These notes report only estimates from a machine-learned model of what the named methods would give, not calculations or measurements. Some random noise has been added.

Based on ML-predicted HSE06, the neutral binding energy (referenced to the two isolated neutral defects, positive if pairing is favoured) for monoclinic HfO2 containing Ta at a site normally held by Hf and one Ru atom in an interstitial position as nearest neighbours is estimated at 0.92 eV.
In the case of ZrO2(101) (tetragonal zirconia structure) covered first with 0.56 ML of N and then with Ni(111) (remark: not checked against measurements), the work of separation (relaxed separated slabs minus the joined interface, per unit area, with the impurity on its preferred side) from ML-predicted r2SCAN is 0.9 J/m².
[ML-predicted r2SCAN+rVV10] The work of separation (relaxed separated slabs minus the joined interface, per unit area, with the impurity on its preferred side) for Cu(111) deposited over 2.5 atoms of N per square nanometre on TaSi2(0001) (C40 structure) (remark: this method has passed no lab check, and failed one on pairs that react) is about 2.8 J/m².
Estimated minimum segregation energy (interface minus semiconductor interior, at the most favourable site) for an interface between Ca5Si3 (relaxed from COD 1525743) and Ge(001) containing W at an interstitial site (remark: an idealized interface) (ML-predicted r2SCAN): -2.9 eV.
For SrO(001) (rock salt structure) coated with Cu3Au(111), with H at a coverage of 1/3 ML at the boundary (remark: not checked against measurements), the ML-predicted r2SCAN relaxed work of separation (impurity left on the energetically preferred surface) is 0.50 J/m².
For Au on the Ge sublattice in the first coordination shell of an extra Mn atom between lattice sites in germanium, ML-predicted HSE06 gives the binding energy (energy released when two neutral defects form a neutral pair) as 1.8 eV.
